Formula  Symmetry  System  Functional  Remark  Result
InGa3As4  P-43m  N on As's site, in the growth that favours it most  ML-r2SCAN+rVV10 with HSE06 band edges  further charges may be stable  formation energy with Fermi level in mid gap 1.67 eV
cobalt aluminum rhodium oxide CoAlRhO₄  P4₁22, tetragonal  -  ML-r2SCAN+U  -  hole mass 5.3 m_e
niobium scandium boride NbScB  Pnma, orthorhombic  (111) slab  ML-r²SCAN  -  work function 3.33 eV
Ca₄P₆O₁₉  P1̄, triclinic  interstitial hydrogen, in the growth regime where the defect forms most readily  ML-r2SCAN with HSE06 band edges  further charges may be stable  formation energy with Fermi level in mid gap 1.34 eV
Si₃P₂H₆  I2₁3, cubic  -  ML-r²SCAN  -  hole mass 3.20 m_e
a-In₀.₆Y₀.₄O₀.₉₁N₀.₃₉/GaN stack  -  -  ML-r2SCAN with hybrid band edges  a learned potential made the glass; this method failed a lab check  electron barrier -0.99 eV
Ni(001) on Sc-ended ScB2(0001) (aluminium diboride structure)  -  -  ML-r2SCAN+rVV10  this method failed a lab check  work of separation 4.59 J/m²
Na₃Tb₆As₂PS₆  P3̄m1, trigonal  (011̄3) slab  ML-r2SCAN+rVV10  -  surface energy 0.80 J/m²
Ba₃P₂Se₈  P2₁/c, monoclinic  calcium replacing barium  ML-r2SCAN+rVV10 with HSE06 band edges  further charges may be stable  transition level above valence band (+1/0) 0.06 eV
intermetallic HfZrAg₄  P4/mmm, tetragonal  (113) slab  ML-RPBE  -  adsorption energy of Cl by RPBE -2.19 eV
InAs  F-43m  interstitial As  ML-HSE  further charges may be stable  transition level above valence band (0/-1) 0.71 eV
intermetallic LaCoIr₂Ga₄  P3̄m1, trigonal  -  ML-r²SCAN  -  shear modulus 47.8 GPa
zinc gold telluride ZnAu₂Te₃  P6₃/mmc, hexagonal  (101̄1) slab  ML-r2SCAN+rVV10  -  surface energy 0.32 J/m²
Sr2GaAlO5  Cmc21  Ga on Al's site  ML-HSE  further charges may be stable  transition level above valence band (+1/0) 0.60 eV
Sr2ZnBiP  P21/m  S on P's site  ML-HSE  further charges may be stable  transition level above valence band (+1/0) 0.77 eV
Sr₂ZnSeO₆  R3̄m, rhombohedral  (112̄6) slab, from the bulk band edges  ML-r²SCAN  -  ionization energy 5.32 eV
Li2AgAlAs2  I-42d  Tm on Ag's site, in the growth that favours it most  ML-r2SCAN with HSE06 band edges  further charges may be stable  formation energy with Fermi level in mid gap 2.68 eV
interface of SrZrO₃ with K₀.₅Na₀.₅Nb₀.₅Sb₀.₅O₃, pseudomorphic on YInO₃(001)  -  -  an ML model of a dielectric-dependent hybrid+SOC  this method failed a lab check  electron barrier from the first layer into the second -1.43 eV
manganese aluminum oxide MnAl₂O₄  P4₁22, tetragonal  -  ML-HSE  -  electronic permittivity 3.26
bilayer VAgP2S6  -  -  ML-r2SCAN+rVV10  this method failed a lab check  work of separation 0.249 J/m²
a-Se₀.₇Te₀.₁₅Ga₀.₁In₀.₀₅  -  -  ML-r2SCAN with HSE06's shift  a learned potential made the glass; this method failed a lab check  predicted Tauc gap 1.02 eV
Ni₀.₅₂Ir₀.₃₄Ta₀.₁₁P₀.₀₃ amorphous alloy  -  -  ML-r²SCAN  a learned potential made the glass; the modulus is about 15% above a fully relaxed glass's  Young's modulus 155 GPa
intermetallic Sc₄MgIr₂  R3̄m, rhombohedral  -  ML-r²SCAN  -  plasma frequency 2.98 eV
Ba2CdGa6O12  R-3  -  ML-r²SCAN  without LO-TO splitting  highest zone-center phonon 763 cm⁻¹